Properties predicted by machine learning for possibly hypothetical materials

BaGaSb12Pd3 [P321] was studied in ML-r²SCAN, where its plasma frequency equals 2.67 eV.
Within ML-r²SCAN, ZrCuLiS3 [Cmcm] (at 300 K) is found to have an isotopically pure κph of 2.80 W/m-K.
the Ir impurity in Pd at T = 750 K was studied in ML-r²SCAN, where its free energy of solute segregation to grain boundaries equals -0.13 eV.
Rb2LaReN4 [I-4] was studied in ML-r²SCAN, where its ε_inf equals 4.74.
Within ML-r2SCAN+rVV10, C16H11FO4 [P-1] is found to have an estimated energy band gap of 2.61 eV.
Within ML-r²SCAN, Pd9Bi2Ba [P4/mmm] is found to have a plasma frequency of 2.78 eV.
Within ML-r²SCAN, BaZnSiO4·H2O [Cc] is found to have an effective mass of electrons of 0.45 m_e.
amorphous Ti47Al45La8 oxide was studied in ML-r2SCAN with HSE06's shift (remark: a learned potential made the glass; this method failed a lab check), where its estimated E_Tauc equals 4.27 eV.